Machine-learning estimates, not calculations

{"compound": "α-quartz SiO2", "system": "complex of Al in place of one Si atom and Br on the O site", "method": "estimated HSE06", "remark": "shallow levels aren't counted", "E(0/-2) − E_VBM [eV]": 6.84}
{"compound": "4H-SiC", "system": "N_Si substitutional defect in the first coordination shell of Sb substituting for Si", "method": "surrogate HSE06", "binding energy associated with N_Si(-1) + Sb_Si(+1) → N_Si–Sb_Si(0) [eV]": 1.07}
{"compound": "ZrO2", "system": "Be in interstitial configuration in charge state +2, tetragonal", "method": "estimated HSE06", "long-range migration barrier [eV]": 1.13}
{"compound": "rock-salt MgO", "system": "nearest-neighbor pair of Zr substituting for Mg and substitutional Ga on the Mg sublattice", "method": "surrogate HSE06", "remark": "shallow levels aren't counted", "ε(+1/0) above the valence band maximum [eV]": 5.31}
{"compound": "beta-Ga2O3", "space_group": "C2/m", "system": "interstitial Li directly beside the Ni interstitial", "method": "estimated HSE06", "binding energy with the Fermi level at mid-gap [eV]": -0.63}
{"compound": "monoclinic HfO2", "system": "complex of Re in place of one Hf atom and a H_i interstitial", "method": "surrogate HSE06", "binding energy (positive if they attract) (Re_Hf(+3) + H_i(+1) → Re_Hf–H_i(+4)) [eV]": -0.56}
{"compound": "bulk 2H-WS2", "system": "Be substituting for W in the first coordination shell of a single Te atom replacing S", "method": "ML-estimated HSE06", "binding energy (positive if they attract) (between neutral defects) [eV]": 1.02}
{"compound": "BN", "space_group": "F-43m", "system": "Na substituting for B paired with an extra Ni atom between lattice sites at nearest-neighbour distance", "method": "estimated HSE06", "remark": "shallow levels aren't counted", "+2/+1 thermodynamic level (from VBM) [eV]": 0.14}
{"compound": "θ-Al2O3", "system": "interstitially diffusing F with charge +1", "method": "surrogate HSE06", "long-range migration barrier [eV]": 1.88}
{"compound": "silicon", "system": "interstitial Mn atom adjacent to the Pt-on-Si substitution", "method": "ML-estimated HSE06", "binding energy of the complex formed via Pt_Si(0) + Mn_i(+2) → Pt_Si–Mn_i(+2) [eV]": 0.9}
{"compound": "rutile GeO2", "system": "Al on Ge's site next to C on O's site", "method": "ML-estimated HSE06", "remark": "shallow levels aren't counted", "ε(+5/+3) referenced to the valence band edge [eV]": 1.18}
{"compound": "GaN", "system": "interstitially diffusing Cd with charge +2, wurtzite", "method": "surrogate r2SCAN", "energy barrier for diffusion (excluding formation) [eV]": 1}
{"compound": "zinc-blende AlAs", "system": "Sn atom at an interstitial site [+2]", "method": "ML-predicted r2SCAN", "migration barrier [eV]": 1.48}
{"compound": "Hf0.5Zr0.5O2 in hafnia's polar orthorhombic form, with Hf and Zr in alternate (001) planes", "system": "Li on Zr's site next to W on Hf's site", "method": "surrogate HSE06", "association energy for Li_Zr(+1) + W_Hf(+2) → Li_Zr–W_Hf(+3) [eV]": 0.12}
{"compound": "wurtzite BeO", "space_group": "P63mc", "system": "O vacancy next to interstitial C", "method": "ML-estimated HSE06", "remark": "shallow levels aren't counted", "(+4/+2) level measured from the valence band maximum [eV]": 1.52}
{"compound": "gallium phosphide", "system": "gallium monovacancy complexed with a vanadium interstitial defect", "method": "surrogate HSE06", "remark": "shallow levels aren't counted", "E(1−/2−) - E_VBM [eV]": 1.62}
{"compound": "wurtzite AlN", "system": "Zr_Al substitution beside As substituting for Al", "method": "surrogate HSE06", "pair binding energy (As_Al(-2) + Zr_Al(0) → As_Al–Zr_Al(-2)) [eV]": 1.47}
{"compound": "bixbyite In2O3", "system": "nearest-neighbor pair of a F atom at an interstitial site and Be substituting for In", "method": "estimated HSE06", "binding energy (positive if they attract) (Be_In(0) + F_i(-1) → Be_In–F_i(-1)) [eV]": 0.58}
{"compound": "TiO2", "space_group": "I41/amd", "system": "Ru migration by the interstitial mechanism, anatase, charge +3", "method": "ML-predicted r2SCAN", "hopping barrier for long-range diffusion [eV]": 1.42}
{"compound": "rutile SnO2", "space_group": "P42/mnm", "system": "Mn_i defect adjacent to Si substituting for O", "method": "estimated HSE06", "binding energy (positive if they attract) (Si_O(0) + Mn_i(+2) → Si_O–Mn_i(+2)) [eV]": 1.69}
{"compound": "zircon-type HfSiO4", "system": "single Ga atom replacing O paired with Ge on the Si sublattice at nearest-neighbour distance", "method": "ML-predicted HSE06", "binding energy with the Fermi level at the conduction band's bottom [eV]": -1.69}
{"compound": "bulk 2H-WSe2", "system": "Na on W's site next to Na on W's site", "method": "ML-estimated HSE06", "fixed-charge binding energy for Na_W(-1) + Na_W(-1) → Na_W–Na_W(-2) [eV]": 2.04}
{"compound": "wurtzite ZnO", "system": "complex of Be on the Zn site and a C atom occupying a Zn site", "method": "ML-predicted HSE06", "binding energy (positive if they attract) (Be_Zn(0) + C_Zn(0) → Be_Zn–C_Zn(0)) [eV]": 0.44}
{"compound": "β-Si3N4", "system": "Na on Si's site next to a vacancy of Si", "method": "estimated HSE06", "charge-conserving binding energy for Na_Si(-1) + v_Si(0) → Na_Si–v_Si(-1) [eV]": 2.92}